Rough figures, taken from calculations and perturbed at random

{"compound": "rutile GeO2", "space_group": "P42/mnm", "system": "interstitial F (F_i) diffusion, 1+ charge state", "method": "approximate DFT (r2SCAN)", "migration energy barrier along the [1 -1 0] direction [eV]": 1.42}